Estimated by a model fitted to DFT

ML-estimated HSE06 gives Si on Hf's site next to interstitial Li in monoclinic HfO2 (P21/c) an association energy for E$_F$ at midgap (positive means attraction) of 0.9 eV.